Calculated results with some random noise added

wurtzite GaN, Ni in interstitial configuration [0]
functional: approximate HSE06
migration barrier (within the (0 0 1) plane): 0.99 eV

baddeleyite-type HfO2, Ba at a site normally held by Hf adjacent to H at an interstitial site
functional: approximate HSE06
energy gain upon Ba_Hf(-2) + H_i(-1) → Ba_Hf–H_i(-3): 0.1 eV

α-Al2O3 (space group R-3c), Hf on Al's site next to a vacancy of Al
functional: approximate HSE06
remark: v_Al can rearrange into a lower defect
stabilization energy of the pair in Hf_Al(0) + v_Al(-3) → Hf_Al–v_Al(-3): 0.64 eV

HfZrO4 (space group Pc), nearest-neighbor pair of an extra, interstitial H atom and a Ta atom occupying a Hf site, an ordered alloy
functional: approximate HSE06
complex binding energy for total charge -2: 0.24 eV

wurtzite AlN (space group P63mc), S atom occupying a N site paired with Zr in place of one Al atom
functional: approximate HSE06
equilibrium binding energy at the conduction band's bottom: 1.07 eV